Estimates, from a fitted model

For each compound: ML-estimated enthalpy of formation from the elements [eV/atom]; ML-estimated bulk modulus [GPa]; ML-estimated melting point [kelvins]; ML-estimated total thermal conductivity [W/(m K)]
La0.82Nd0.18 is -0.04 28.3 1160 10.4
CsLi2CaCl5 is -2.40 21.3 871 0.85
Ru0.17Au0.83 is 0.17 175 1201 24.6
ClF5 is -0.71 8.1 163 1.09
Rb6Ge2O7 is -1.95 38.0 1181 1.19
SbRu2 is -0.07 195 1727 8.8
SmTa3O9 is -3.30 169 2154 2.05
SrSn4F18 is -2.81 39.1 853 1.94
Dy(MnBr2)4 is -1.34 21.8 962 0.73
Cd2C6 is 0.55 71 1144 36.2
BiS0.45Se0.55I is -0.38 23.5 801 0.57
SrIn2Si3O10 is -2.82 126 1848 2.87
FeBrO is -1.25 32.6 1016 6.9
CaB0.78Al5.22 is -0.21 75 1248 25.5
In2La is -0.58 56 1544 8.8
HfCu is -0.19 123 1423 29.3
Sm3H9C2O12 is -1.99 63 929 1.45
NH4Al(TeO4)2 is -1.34 37.4 736 1.22
Nd2S2C2 is -1.44 80 1720 3.27
CsCu2S2 is -0.71 39.6 1112 2.38
SrSc2O4 is -3.73 151 2392 4.48
KH3SSe5 is -0.28 13.4 446 0.79
MoTe4 is -0.14 38.5 1079 4.22
Cr0.74Ru0.26 (Pm-3n, No. 223) is 0.04 226 1786 11.0